At the ML-r2SCAN meta-GGA level, Ti3O2 in Pnma shows a B_0 of 206 GPa.

At the ML-r2SCAN meta-GGA level, Mg5Sc20Te8N12 in P21/c shows a ΔH_f of -1.58 eV/atom.